Surrogate-model predictions

| formula | symmetry | system | method | complex binding energy for (B<sub>Si</sub>-O<sub>Si</sub>)<sup>+</sup> formed from B<sub>Si</sub><sup>-</sup> + O<sub>Si</sub><sup>2+</sup> (positive if bound) [eV] |
|---|---|---|---|---|
| 4H-silicon carbide | P6<sub>3</sub>mc, #186 | boron–oxygen defect pair (BSi–OSi) | ML-estimated HSE06 hybrid DFT | 1.49 |